Output of a DFT surrogate for known or invented materials (not simulated directly)

Calculations on the (110) surface of BaNiAgP [P4/nmm] with ML-DFT-r2SCAN yield a γ_surf of 0.62 J/m2.

Calculations on the (11-26) surface of Rb₃U₃NpS₈ [R-3m] with ML-r2SCAN+rVV10 yield a γ_surf of 0.64 J/m2.

Calculations on the (11-20) surface of Al₇Cr₂AgAu₁₄ [R3m] with ML-DFT-r2SCAN yield a γ_surf of 1.03 J/m2.

With ML-DFT-r2SCAN, we obtain for the (110) surface of Ca₅MgMn₁₁SnP₁₂ [P1] a γ_surf of 0.91 J/m2.

With ML-DFT-r2SCAN, we obtain for the (111) surface of LiUCo₂B₈ [Pmc2₁] a γ_surf of 2.21 J/m2.

Calculations on the (0001) surface of BiSnS [P-3m1] with ML-r2SCAN+rVV10 yield a γ_surf of 0.17 J/m2.

Calculations on the (211) surface of MnPt₇ [Fm-3m] with ML-DFT-r2SCAN yield a γ_surf of 2.00 J/m2.

Calculations on the (212) surface of Na₂AgSbO₄ [P4/mmm] with ML-DFT-r2SCAN yield a γ_surf of 0.77 J/m2.